These calculated values have been blurred a little, so none is exact

| compound | space group | system | theory | remark | result |
|---|---|---|---|---|---|
| silicon | - | nearest-neighbour configuration of the Ge-on-Si substitution and a single Pt atom replacing Si | approximate HSE06 | - | association energy for Ge_Si(0) + Pt_Si(+2) → Ge_Si–Pt_Si(+2) -0.26 eV |
| zinc-blende GaSb | - | first-neighbour pair formed by the V_Ga defect and Si occupying one Sb site | approximate HSE06 | Si_Sb–v_Ga can rearrange into a lower defect | reaction energy gain for Si_Sb(-1) + v_Ga(-2) → Si_Sb–v_Ga(-3) -1.09 eV |
| monoclinic ZrO2 | - | complex of Ca on the Zr site and Nb at a Zr site | approximate HSE06 | - | stabilization energy of the pair in Ca_Zr(-2) + Nb_Zr(0) → Ca_Zr–Nb_Zr(-2) 0.66 eV |
| bixbyite Y2O3 | - | Hf_Y-Zr_Y complex | approximate HSE06 | at or just beyond a band edge in HSE06 | ε(-1/-2) above the valence band maximum 5.64 eV |
| Hf0.5Zr0.5O2 in hafnia's polar orthorhombic form, with Hf and Zr in alternate (001) planes | - | W on the Hf site paired with Y in place of one Hf atom | approximate HSE06 | - | 0/-1 charge-state transition energy above the VBM 3.79 eV |
| hexagonal La2O3 | - | Si_La-Si_La pair | approximate HSE06 | - | energy gain upon Si_La(-1) + Si_La(+1) → Si_La–Si_La(0) 0.34 eV |
| ZnS | - | substitutional Sn on the Zn sublattice diffusing with a Zn vacancy, q = 0, zinc-blende | approximate r2SCAN | - | long-range migration barrier (in all three dimensions) 1.42 eV |
| HfSiO4 | I41/amd | Si_Hf-Si_Hf pair | approximate HSE06 | - | neutral-state association energy 1.15 eV |
| polar orthorhombic HfO2 | - | single Si atom replacing Hf paired with Ti substituting for Hf at nearest-neighbour distance | approximate HSE06 | - | binding energy with pair and constituents neutral 0.68 eV |
| zinc-blende ZnSe | - | Li_Zn-H_i pair | approximate HSE06 | - | energy gain upon Li_Zn(-1) + H_i(+1) → Li_Zn–H_i(0) 0.81 eV |
| β-Ga2O3 | - | magnesium replacing a gallium atom paired with a Zn_Ga substitution | approximate HSE06 | - | binding energy in the neutral charge state -0.12 eV |
| bixbyite In2O3 | - | N_O substitution next to tungsten replacing an indium atom | approximate HSE06 | the host may rearrange around N_O–W_In(+5); N_O–W_In(+5) may not be converged | charge-conserving binding energy for N_O(+2) + W_In(+3) → N_O–W_In(+5) -1.54 eV |
| α-quartz SiO2 | P3221 | carbon at an oxygen site paired with a fluorine atom at an interstitial site | approximate HSE06 | C_O–F_i can rearrange into a lower defect; F_i can rearrange into a lower defect | energy released by the reaction C_O(0) + F_i(0) → C_O–F_i(0) 4.03 eV |
| wurtzite AlN | - | complex of Be substituting for Al and an Y_Al substitution | approximate HSE06 | - | E_B (neutral) 0.19 eV |
| β-SiC | - | P-on-Si substitution directly beside B occupying one C site | approximate HSE06 | - | energy lowering upon pairing, B_C(0) + P_Si(+1) → B_C–P_Si(+1) 1.09 eV |
| β-Si3N4 | P63/m | C replacing a N atom next to substitutional Si on the N sublattice | approximate HSE06 | - | binding energy (attraction positive) for C_N(-1) + Si_N(+1) → C_N–Si_N(0) 2.46 eV |